crystal & space group & system & theory & remark & result \\
\hline
Cd₃SeS₂ & Fdd2 & substitutional Dy on the Cd site (Dy(Cd)) & ML-hybrid DFT (HSE06) & further charges may be stable; 4f levels left out & (+/0) charge transition level above the VBM 1.87 eV \\
ScRhSb2 & P-3m1 & Sc and Rh on each other's sites, charge: 0 & ML-DFT (r2SCAN) & - & energy required to interchange two atoms on nearby lattice sites 2.19 eV \\
LiSc₃O₄Cl₂(100) & Amm2 & - & ML-r2SCAN+rVV10 & - & E_surf 0.54 J/m2 \\
Cs₃RbK₂F₆ & C2/m & - & ML-DFT (r2SCAN) & - & hole effective mass 5.0 m_e \\
BaPt2Be3 & P6/mmm & - & ML-DFT (r2SCAN) & - & K0 97 GPa \\
Cu₂BrF₂ & Fddd & - & ML-DFT (r2SCAN) & - & predicted Eg 0.00 eV \\
Ta(110) on KTaO3(110) (cubic perovskite structure) & - & - & ML-r2SCAN+rVV10 & this method failed a lab check & reversible work per unit area to separate the interface into two free surfaces 2.04 J/m2 \\
Ba₃Al₂F₁₂ & Pnnm & substitutional Se on the F site (Se(F)), growth conditions giving the lowest defect formation energy & ML-r2SCAN with HSE06 band edges & further charges may be stable & formation energy (EF = Eg/2) 2.19 eV \\